Predictions of a model fitted to DFT for real and hypothetical materials

At the ML model of the study of a defect (r²SCAN+rVV10, against HSE06's band edges) level, interstitial H (Hᵢ) in N₂Se₃O₂ (space group C2/c) (remark: further charges may be stable) shows a defect formation energy at mid-gap under the most favorable growth conditions of 0.8 eV.